Calculated results with some random noise added

With approximate HSE06, we obtain for an extra Cu atom between lattice sites immediately neighbouring Ba occupying one Hf site in monoclinic HfO2 a transition level above valence band (0/-1) of 2.44 eV. With approximate HSE06, we obtain for a complex of La on the Zr site and interstitial F in baddeleyite (ZrO2) (remark: the host may rearrange around La_Zr–F_i(0)) a ε(0/-2) above the valence band maximum of 2.15 eV. Calculations on substitutional C on the O site paired with the C_O substitutional defect at nearest-neighbour distance in corundum (Al2O3) with approximate HSE06 (remark: C_O–C_O(+6) may not be converged; C_O–C_O(+4) may not be converged; the host may rearrange around C_O–C_O(+4); a level of C_O–C_O may be missing) yield a ε(+6/+4) referenced to the valence band edge of 1.06 eV. With approximate HSE06, we obtain for the nearest-neighbour pair of the Ca_Ga substitutional defect and one Zn atom in place of a host Ga atom in β-Ga2O3 in C2/m a ε(-1/-2) referenced to the valence band edge of 1.55 eV. Calculations on the nearest-neighbour configuration of a vacancy left by a missing Ge atom and the B_Ge substitutional defect in diamond-cubic Ge in Fd-3m with approximate HSE06 yield a (0/-1) level measured from the valence band maximum of -0.27 eV. Calculations on a C atom occupying a N site paired with substitutional Ga on the Al sublattice in wurtzite AlN with approximate HSE06 (remark: C_N–Ga_Al(+5) may not be converged) yield a transition level above valence band (+5/+1) of 0 eV. Calculations on Sc substituting for Si next to the S_C substitutional defect in 4H-SiC with approximate HSE06 (remark: at or just beyond a band edge in HSE06) yield a transition level above valence band (+1/-1) of 3.08 eV. With approximate HSE06, we obtain for one Al atom in place of a host Ga atom in the first coordination shell of one F atom in an interstitial position in InGaZnO4 in P2/m (an ordered alloy) (remark: Al_Ga–F_i(+1) can rearrange into a lower defect; Al_Ga–F_i can rearrange into a lower defect) a ε(+1/0) above the valence band maximum of 0.69 eV. With approximate HSE06, we obtain for a nearest-neighbor pair of a Ta_Hf substitution and Sc on the Hf site in HfZrO4 in Pc (an ordered alloy) (remark: some electrons of Sc_Hf–Ta_Hf(-4) may be the host's own; some electrons of Sc_Hf–Ta_Hf(-5) may be the host's own) a ε(-4/-5) referenced to the valence band edge of 5.6 eV. With approximate HSE06, we obtain for a Bi_Si substitution in silicon a E(+1/0) − E_VBM of 1.3 eV. Calculations on an extra N atom between lattice sites as a nearest neighbour of Si at a site normally held by Ga in wurtzite GaN with approximate HSE06 yield a ε(+2/+1) − E_V of 0.8 eV.